ML-HSE06 gives TlDySe2 in R-3m an optical permittivity ε_opt of 7.22. ML-r²SCAN+rVV10 gives K8SbTeAs in Immm an E_f of -0.70 eV/atom. ML-HSE06 predicts that the (011) facet of GaFeCuBO4 in P-1 (from the bulk band edges) has an E_vac − E_VBM of 5.41 eV. ML-r²SCAN predicts that Ti3Au/a-SiO2 (remark: a learned potential made the glass; this method failed a lab check) has an effective work function (EWF) of 3.93 eV.